Output of a DFT surrogate for materials that may not exist.

Th4PtHf3 (Pmm2) by ML-r²SCAN -> interband ε_2 at 1.25 eV 45.3
tetragonal Sn2WS4 (No. 121) by ML-r²SCAN+rVV10 and r²SCAN -> highest transverse thin-film piezoelectric coefficient e_31,f 0.46 C/m2
orthorhombic Y5Ir3 (No. 65) by ML-r²SCAN -> interband ε_2 at 1.5 eV 25.7
amorphous Hf89Ti11 oxide by ML-r²SCAN+rVV10 (remark: a learned potential made the glass) -> average distance between bonded atoms 2.090 Å
tetragonal Mn2Ni4PAl (No. 123) by ML-r²SCAN -> optical dielectric constant (imaginary part, 633 nm) 14.5
R-3m Sb2Te3(0001) on Fm-3m NaCl(100), fit 2 by ML-r²SCAN+rVV10 -> interface dipole barrier 0.11 eV
hexagonal UAl3B2 (No. 191) by ML-r²SCAN -> interband ε_2 at 0.75 eV 36.1
cubic Tl3TaS4 (No. 217) by ML-r²SCAN + SOC -> spin-orbit-induced spin splitting in the conduction band 14.8 meV